SiO2/HfO2 (amorphous, dipole layer: Ge oxide, cation dose: 3.6×10¹⁴/cm²) by ML-r²SCAN (remark: a learned potential made the glass; this method failed a lab check; the HfO2 is largely crystalline) -> ΔVT -0.060 V
amorphous SiO2/HfO2 with an oxide layer of Tm, at 3.6×10¹⁴ cations/cm² by ML-r²SCAN (remark: a learned potential made the glass; this method failed a lab check; the HfO2 is largely crystalline) -> ΔVT -0.244 V
amorphous SiO2/HfO2 with a mixed-oxide dipole layer (75% Yb, 25% Bi) by ML-r²SCAN (remark: a learned potential made the glass; this method failed a lab check; the HfO2 is largely crystalline) -> ΔVT -0.430 V
amorphous SiO2/HfO2 with an oxide layer of 50% Ge and 50% V by ML-r²SCAN (remark: a learned potential made the glass; this method failed a lab check; the HfO2 is largely crystalline) -> ΔVT -0.179 V
amorphous SiO2/HfO2 with a mixed-oxide dipole layer (75% Ta, 25% Sr) by ML-r²SCAN (remark: a learned potential made the glass; this method failed a lab check; the HfO2 is largely crystalline) -> ΔVT -0.440 V
amorphous SiO2/HfO2 with a mixed-oxide dipole layer (75% Tl, 25% Sc) by ML-r²SCAN (remark: a learned potential made the glass; this method failed a lab check; the HfO2 is largely crystalline) -> ΔVT -1.001 V
amorphous SiO2/HfO2 with a mixed-oxide dipole layer (75% Li, 25% Al) by ML-r²SCAN (remark: a learned potential made the glass; this method failed a lab check; the HfO2 is largely crystalline) -> ΔVT -0.674 V
amorphous SiO2/HfO2 with an oxide layer of 50% Sm and 50% Ra, at 3.6×10¹⁴ cations/cm² by ML-r²SCAN (remark: a learned potential made the glass; this method failed a lab check; the HfO2 is largely crystalline) -> ΔVT -0.837 V
amorphous SiO2/HfO2 with a mixed-oxide dipole layer (75% Lu, 25% B) by ML-r²SCAN (remark: a learned potential made the glass; this method failed a lab check; the HfO2 is largely crystalline) -> ΔVT -0.204 V
amorphous SiO2/HfO2 with a mixed-oxide dipole layer (75% Ti, 25% Y) by ML-r²SCAN (remark: a learned potential made the glass; this method failed a lab check; the HfO2 is largely crystalline) -> ΔVT -0.119 V
amorphous SiO2/HfO2 with a mixed-oxide dipole layer (75% Pb, 25% Ga) by ML-r²SCAN (remark: a learned potential made the glass; this method failed a lab check; the HfO2 is largely crystalline) -> ΔVT -0.769 V
amorphous SiO2/HfO2 with a mixed-oxide dipole layer (75% Te, 25% Lu) by ML-r²SCAN (remark: a learned potential made the glass; this method failed a lab check; the HfO2 is largely crystalline) -> ΔVT -0.676 V
amorphous SiO2/HfO2 with an oxide layer of 75% Cs and 25% Nb by ML-r²SCAN (remark: a learned potential made the glass; this method failed a lab check; the HfO2 is largely crystalline) -> ΔVT -1.732 V
amorphous SiO2/HfO2 with a mixed-oxide dipole layer (75% Sr, 25% Be) by ML-r²SCAN (remark: a learned potential made the glass; this method failed a lab check; the HfO2 is largely crystalline) -> ΔVT -0.956 V
amorphous SiO2/HfO2 with a mixed-oxide dipole layer (75% Sc, 25% Sm) by ML-r²SCAN (remark: a learned potential made the glass; this method failed a lab check; the HfO2 is largely crystalline) -> ΔVT -0.225 V
amorphous SiO2/HfO2 with a mixed-oxide dipole layer (50% Po, 50% Zr) by ML-r²SCAN (remark: a learned potential made the glass; this method failed a lab check; the HfO2 is largely crystalline) -> ΔVT -0.679 V
amorphous SiO2/HfO2 with a mixed-oxide dipole layer (75% Po, 25% Pm) by ML-r²SCAN (remark: a learned potential made the glass; this method failed a lab check; the HfO2 is largely crystalline) -> ΔVT -0.795 V
amorphous SiO2/HfO2 with an oxide layer of 75% Ba and 25% Ag by ML-r²SCAN (remark: a learned potential made the glass; this method failed a lab check; the HfO2 is largely crystalline) -> ΔVT -1.344 V
SiO2/HfO2 (amorphous, dipole layer: Tb oxide, cation dose: 10.9×10¹⁴/cm²) by ML-r²SCAN (remark: a learned potential made the glass; this method failed a lab check; the HfO2 is largely crystalline) -> ΔVT -0.410 V
a-SiO2/a-HfO2 (Ga oxide layer) by ML-r²SCAN (remark: a learned potential made the glass; this method failed a lab check; the HfO2 is largely crystalline) -> ΔVT 0.134 V
amorphous SiO2/HfO2 with a mixed-oxide dipole layer (50% Ga, 50% Ge) by ML-r²SCAN (remark: a learned potential made the glass; this method failed a lab check; the HfO2 is largely crystalline) -> ΔVT 0.069 V
amorphous SiO2/HfO2 with a mixed-oxide dipole layer (50% Ga, 50% Th) by ML-r²SCAN (remark: a learned potential made the glass; this method failed a lab check; the HfO2 is largely crystalline) -> ΔVT -0.144 V
amorphous SiO2/HfO2 with a mixed-oxide dipole layer (75% La, 25% Al) by ML-r²SCAN (remark: a learned potential made the glass; this method failed a lab check; the HfO2 is largely crystalline) -> ΔVT -0.507 V
amorphous SiO2/HfO2 with a mixed-oxide dipole layer (50% Tb, 50% Dy) by ML-r²SCAN (remark: a learned potential made the glass; this method failed a lab check; the HfO2 is largely crystalline) -> ΔVT -0.400 V
amorphous SiO2/HfO2 interface with 10.9×10¹⁴ cations per cm² (50% Ta, 50% Zr) added as an oxide layer by ML-r²SCAN (remark: a learned potential made the glass; this method failed a lab check; the HfO2 is largely crystalline) -> ΔVT -0.116 V
amorphous SiO2/HfO2 with a mixed-oxide dipole layer (75% La, 25% Te) by ML-r²SCAN (remark: a learned potential made the glass; this method failed a lab check; the HfO2 is largely crystalline) -> ΔVT -0.617 V
amorphous SiO2/HfO2 with a mixed-oxide dipole layer (75% Mo, 25% Mg) by ML-r²SCAN (remark: a learned potential made the glass; this method failed a lab check; the HfO2 is largely crystalline) -> ΔVT -0.246 V
amorphous SiO2/HfO2 with a mixed-oxide dipole layer (50% Th, 50% Sn) by ML-r²SCAN (remark: a learned potential made the glass; this method failed a lab check; the HfO2 is largely crystalline) -> ΔVT -0.207 V
amorphous SiO2/HfO2 with an oxide layer of 75% Ta and 25% Sn by ML-r²SCAN (remark: a learned potential made the glass; this method failed a lab check; the HfO2 is largely crystalline) -> ΔVT -0.218 V
amorphous SiO2/HfO2 with a mixed-oxide dipole layer (75% Be, 25% Pr) by ML-r²SCAN (remark: a learned potential made the glass; this method failed a lab check; the HfO2 is largely crystalline) -> ΔVT -0.154 V
amorphous SiO2/HfO2 with a mixed-oxide dipole layer (75% Nb, 25% Ti) by ML-r²SCAN (remark: a learned potential made the glass; this method failed a lab check; the HfO2 is largely crystalline) -> ΔVT -0.199 V
amorphous SiO2/HfO2 with an oxide layer of 50% La and 50% Yb by ML-r²SCAN (remark: a learned potential made the glass; this method failed a lab check; the HfO2 is largely crystalline) -> ΔVT -0.468 V